Machine-learning estimates, not calculations

KHoS$_{2}$(0001) covered by Ag(100) by surrogate r2SCAN+rVV10 (remark: this method failed a lab check: work of separation) → work of separation 0.29 J/m²